Crystal; Symmetry; Method; Remark; Result
Tl₂MoF₆; P3̄m1; ML-r2SCAN+U; -; formation energy from the elements -2.46 eV/atom
In₀.₃₇₅Al₀.₅₆₂₅Ga₀.₀₆₂₅P/SiGe (25% Ge) on Si₀.₅Ge₀.₅(001); -; ML-HSE06 + SOC; this method failed a lab check; valence band offset ΔE_v (positive if lower in Si₀.₇₅Ge₀.₂₅) -0.64 eV